Surrogate-model predictions

At the ML-predicted r²SCAN+rVV10 level, a monoclinic titanium monoxide (001)/face-centered cubic platinum (100) stack shows an ideal work of separation (W<sub>sep</sub>) of 4.29 J/m2.
According to ML-predicted r²SCAN+rVV10, an orthorhombic trinickel boride (010)/hexagonal zinc (10-10) stack has an ideal work of separation (W<sub>sep</sub>) of 3.72 J/m2.
At the ML-predicted r²SCAN+rVV10 level, a 3C-Ag (100)/monoclinic Pt<sub>3</sub>Si (110) stack shows an ideal work of separation (W<sub>sep</sub>) of 2.7 J/m2.
At the ML-predicted r²SCAN+rVV10 level, an orthorhombic Y<sub>4</sub>C<sub>5</sub> (100)/hexagonal molybdenum ditelluride (0001) stack (remark: this method failed a lab check: work of separation) shows an ideal work of separation (W<sub>sep</sub>) of 0.93 J/m2.
According to ML-predicted r²SCAN+rVV10, a tetragonal Hf<sub>2</sub>Ge (112)/rhombohedral Ca<sub>2</sub>Pt<sub>3</sub>O<sub>8</sub> (0001) stack (remark: this method failed a lab check: work of separation) has an ideal work of separation (W<sub>sep</sub>) of 4.12 J/m2.
At the ML-predicted r²SCAN+rVV10 level, a film of platinum (111) on brookite-type titanium dioxide (001) (remark: this method failed a lab check: a work of adhesion's change between two substrates) shows a separation work of 1.18 J/m2.
According to ML-predicted r²SCAN+rVV10, a fcc copper (100)/orthorhombic Ag<sub>3</sub>Sn (001) stack has an ideal work of separation (W<sub>sep</sub>) of 2.43 J/m2.
According to ML-predicted r²SCAN+rVV10, a cubic Pd<sub>13</sub>Te<sub>3</sub> (100)/tetragonal InGaP<sub>2</sub> (001) [zincblende (100)] stack (remark: this method failed a lab check: work of separation) has an ideal work of separation (W<sub>sep</sub>) of 2.38 J/m2.